Estimates, from a fitted model

Columns: ML-estimated shear modulus [GPa]; ML-estimated Debye temperature [K]; ML-estimated bulk modulus B [GPa]; ML-estimated room-temperature thermal conductivity [W/(m K)]; ML-estimated highest phonon frequency [THz]
nickel trialuminide | 66 530 113 46.3 11.9
BaMg(SiO3)2 (C2/c) | 50 483 83 2.85 33.4
As<sub>0.2</sub>P<sub>0.8</sub> | 23 290 29.9 11.0 14.2
Sb<sub>0.99</sub>P<sub>0.01</sub> (#229) | 23 200 49.1 32.7 4.08
CuH4SO6 | 20 400 37.2 2.38 99.0
Sr<sub>2</sub>MgF<sub>6</sub> | 36 403 72 2.78 14.7
Ti<sub>2</sub>Ga<sub>8</sub>Au<sub>2</sub>O<sub>19</sub> | 66 456 161 2.67 24.6
Fe<sub>0.99</sub>Ni<sub>0.01</sub> (#229) | 79 464 160 80 9.06
NbCrW | 80 365 258 32.8 11.0
InAsSe<sub>4</sub> | 11 163 21.1 1.22 8.74
Mn3Bi2 | 20 166 39.8 1.95 6.13
GaNi<sub>5</sub> | 75 416 181 44.8 8.89
CsMn<sub>6</sub>As<sub>7</sub>W<sub>2</sub>O<sub>30</sub> | 34 362 69 1.90 30.0
TiV<sub>0.08</sub>Ca<sub>2</sub>Si<sub>0.92</sub>O<sub>6</sub> | 120 707 187 4.25 26.2
YbGe<sub>12</sub> | 38 288 71 12.6 8.26
Mn<sub>0.59</sub>Ni<sub>0.41</sub> | 64 401 105 27.5 8.66
Ir5Bi3 | 52 185 167 6.7 5.93
Cs<sub>3</sub>CuP<sub>3</sub>S<sub>7</sub> | 7.5 165 15.8 0.72 17.8
Co<sub>0.79</sub>Au<sub>1.21</sub>Zn<sub>11</sub> | 41 292 103 36.0 7.49
K<sub>2</sub>Fe<sub>4</sub>H<sub>4</sub>O<sub>9</sub> | 35 440 68 4.62 62.1
Sr<sub>2</sub>SiCl<sub>2</sub>O<sub>3</sub> | 29 343 57 1.87 29.6
Ge2CS | 28 288 39.4 13.3 26.4
B2InMn2 | 80 457 114 10.8 22.3
Sr0.73Ba1.27MnO2Cu2S2 | 39 273 71 1.38 15.6